# Values estimated by a neural network for possibly hypothetical materials (not calculations)

| Crystal | Space group | Case | Functional | Remark | Result |
|---|---|---|---|---|---|
| Pt6Ga2B | Fm-3m, no. 225 | - | ML-r2SCAN, quasi-harmonic to first order | - | αV/3 at 300 K (r2SCAN) 13 ppm/°C |
| EuTaO4 (europium tantalate) | P21/c, no. 14 | T = 300 K | ML-r²SCAN | - | isotopically pure lattice thermal conductivity 4 W/m·K |
| Cr3RuO6 | C2 | - | ML-r²SCAN | - | me* 6 mₑ |
| Mg4Ta6Mo6Ge2Sn9(001) | C2/m, no. 12 | - | ML-RPBE | - | CO adsorption energy using the revised PBE functional of Hammer, Hansen and Nørskov -0.7 eV |
| melt-quenched amorphous lanthanum yttrium oxynitride (Y/(La+Y) = 0.3, N/(N+O) = 0.24) | - | - | ML-r2SCAN+rVV10 | a learned potential made the glass | Young's modulus 76 GPa |
| Y6ScSe8 | Fm-3m, no. 225 | - | ML-HSE06 | - | predicted Eg 0.0 eV |
| Mg24ErGa23O24N24 | Cm, no. 8 | - | ML-r²SCAN | - | ΔHf -1.6 eV/atom |
| Sb2Te3 (diantimony tritelluride) | P21/m, no. 11 | Sb–Te antisite pair, charge: 0 | ML-r2SCAN+rVV10 | - | close anti-site pair energy 0.8 eV |
| Bi2ZnZrO6 | R3, no. 146 | substitutional arsenic impurity at the oxygen site (AsO), at the chemical potential limit most favorable to the defect | ML-r2SCAN with HSE06 band edges | further charges may be stable | defect formation energy at mid-gap 3.8 eV |
| Zn2TiO4 (dizinc titanate) | C2, no. 5 | (20-1) surface, from the bulk band edges | ML-HSE06 | - | ionization potential (IP) 7.3 eV |
| Y2AuTe | Cmcm, no. 63 | - | ML-r²SCAN | - | predicted Eg 0.0 eV |
| GaPH36C35 | P1, no. 1 | - | ML-r2SCAN+rVV10 | - | average LTC at 300 K excluding isotope scattering, from r2SCAN Boltzmann transport calculations 1.5 W/m·K |
| Sr4Y4Ga3AlO16 | C2, no. 5 | - | ML-rev-vdW-DF2 | - | ΔHf -3.0 eV/atom |
| Y7V9O24 | P1, no. 1 | - | ML-HSE06 | - | electronic dielectric constant 4.8 |
| YCu2Bi | Fm-3m | - | ML-r²SCAN | - | unscreened plasma frequency 3.9 eV |
| hexagonal Co(0001)/MgSiAs2(110) | - | - | ML-r2SCAN+rVV10 | this method failed a lab check | ideal work of separation (W_sep) 2.2 J/m^2 |
| BaRu3O6 | Cmcm | at 300 K | ML-r²SCAN | - | isotopically pure lattice thermal conductivity 9 W/m·K |
| melt-quenched amorphous C0.43H0.27Si0.19O0.11 (density 2.336 g/cm³) | - | - | ML-r2SCAN+rVV10 | a learned potential made the glass | formation energy -0.3 eV/atom |
| Be3CrN4 | Pmn21, no. 31 | T = 300 K | ML-r²SCAN | - | isotopically pure lattice thermal conductivity 54 W/m·K |
| Al3AsSe3 | R3m | temperature: 300 | ML-r2SCAN+rVV10 | - | average LTC at 300 K excluding isotope scattering, from r2SCAN Boltzmann transport calculations 16 W/m·K |
| amorphous Al52Si34Ca14 oxynitride with 28% N | - | - | ML-r²SCAN | a learned potential made the glass | ε(0) 9 |
| TaMn2SiGe | Cmcm, no. 63 | - | ML-GGA-PBEsol | - | electrical resistivity at 300 K 82 μΩ-cm |
| KTl2ZnF5 | Immm, no. 71 | - | ML-r²SCAN | - | predicted Eg 3.8 eV |
| YPbSb2 | P4/nmm | (112) surface | ML-r²SCAN | - | γ_surf 0.5 J/m^2 |